# Machine-learning estimates for possibly hypothetical materials (not first-principles results)

ML-r²SCAN+rVV10 run on K4Tl2Sn3Te3S6 (Imm2, orthorhombic) finished: valence-band separation E_v1 − E_v2 = 0.103 eV
ML-r²SCAN+rVV10 run on Ba8As5F (I-4, tetragonal) finished: valence-band separation E_v1 − E_v2 = 0.002 eV
ML-r²SCAN+rVV10 run on C19H16ClSe (P21, monoclinic) finished: valence-band separation E_v1 − E_v2 = 0.005 eV
ML-r²SCAN+rVV10 run on InCl2F (Immm, orthorhombic) finished: valence-band separation E_v1 − E_v2 = 0.094 eV
ML-DFT-r2SCAN run on Mg2(SO4)S (C2/m, monoclinic) finished: valence-band separation E_v1 − E_v2 = 0.654 eV
ML-r²SCAN+rVV10 run on Cs3Cd2SnCl9 (C2/m, monoclinic) finished: valence-band separation E_v1 − E_v2 = 1.608 eV
ML-DFT-r2SCAN run on NaLa(PO4)F (C2/m) finished: valence-band separation E_v1 − E_v2 = 0.009 eV
ML-r²SCAN+rVV10 run on CaZrSeS2 (P4/mmm) finished: valence-band separation E_v1 − E_v2 = 0.037 eV
ML-r²SCAN+rVV10 run on Ca2CeGa3Te7Se6 (P-1, triclinic) finished: valence-band separation E_v1 − E_v2 = 0.139 eV
ML-DFT-r2SCAN run on Sr2YHO3 (P4/nmm) finished: valence-band separation E_v1 − E_v2 = 0.002 eV
ML-DFT-r2SCAN run on NaNbF6 (P42/mcm, tetragonal) finished: valence-band separation E_v1 − E_v2 = 0.001 eV
ML-r²SCAN+rVV10 run on ordered MnTe0.8Se0.2 (P3m1, trigonal) finished: valence-band separation E_v1 − E_v2 = 0.004 eV
ML-DFT-r2SCAN run on Rb4Ga3Si2P19 (P-42m, tetragonal) finished: valence-band separation E_v1 − E_v2 = 0.002 eV
ML-r²SCAN+rVV10 run on C10H6F4Pa2N2S (P-1, triclinic) finished: valence-band separation E_v1 − E_v2 = 0.109 eV
ML-r²SCAN+rVV10 run on RbLi2BiCl6 (R-3, rhombohedral) finished: valence-band separation E_v1 − E_v2 = 0.554 eV
ML-DFT-r2SCAN run on Cd3BiO3Cl3 (Pnma, orthorhombic) finished: valence-band separation E_v1 − E_v2 = 0.000 eV